Learned estimates of DFT results for real and hypothetical materials

Crystal & Symmetry & System & Functional & Change in total magnetic moment [Bohr magnetons] \\
\hline
tetragonal CaNb$_{4}$O$_{6}$ & P4/mmm, tetragonal & neutral O vacancy (VO), O-rich limit & ML-r2SCAN meta-GGA & -0.01 \\
Ba2ZrIrO6 & I4/m, tetragonal & neutral zirconium vacancy (V_{Zr}), Zr-rich chemical potentials & ML-r2SCAN meta-GGA & 2.72 \\